These calculated values have been blurred a little, so none is exact.

Approximate HSE06+SOC (Ansatz) E_seg relative to the bulk for the aluminum dopant replacing silicon at site 3 of atomic plane 2 (coordinated by 4 Si) at the interface between silicon and amorphous Ni0.50Si0.50, sample 4: about -0.70 eV.
Applied to the Hf-Ga pair (Hf_Zr–Ga_Zr) in monoclinic zirconium oxide, approximate HSE06 gives the binding energy (neutral pair from neutral constituents, positive means attraction) as about 0.6 eV.
The approximate r2SCAN+rVV10 with HSE06 band edges data give the hole barrier from the bottom layer into the top layer for an In2Se3-oct/SbI3 van der Waals heterostructure (remark: this method failed a lab check: barrier for holes) as 0.19 eV.
This section concerns the Ta-N pair (Ta_Zr–N_O) in baddeleyite (zirconium oxide), whose charge-state transition level (0/+3) referenced to the VBM in approximate HSE06 is about 1.1 eV.
For the binding energy (F_O[+1] + F_i[+1] ⇌ (F_O-F_i)[+2], positive means attraction) of the F-F pair (F_i–F_O) in baddeleyite (zirconium oxide) (remark: F_O–F_i(+2) can rearrange into a lower defect; F_O–F_i can rearrange into a lower defect; F_i(+1) can rearrange into a lower defect; F_i can rearrange into a lower defect), approximate r2SCAN yields about -0.01 eV.
For the charge-state transition level (+3/+4) referenced to the VBM for the F-C pair (F_i–C_O) in monoclinic hafnium dioxide (remark: C_O–F_i(+4) can rearrange into a lower defect; C_O–F_i(+3) can rearrange into a lower defect; C_O–F_i can rearrange into a lower defect), the approximate HSE06 value is about 2.37 eV.
If approximate r2SCAN is used for crystalline W3MoN4 on top of a-HfO2, with 4.5 O/nm² at the interface (remark: a learned potential made the glass), the resulting unrelaxed W_sep is about 3.5 J/m^2.
For FeRu on top of a-ZrO2 (remark: a learned potential made the glass), the approximate r2SCAN unrelaxed W_sep is 1.8 J/m^2.
Property: strongest segregation energy; system: N in Ru at 400 K; approximate r2SCAN value: -2.44 eV.
The approximate r2SCAN+rVV10 work of separation for cubic MgSe2(100)/tetragonal BiOBr(001) is about 0.0 J/m^2.
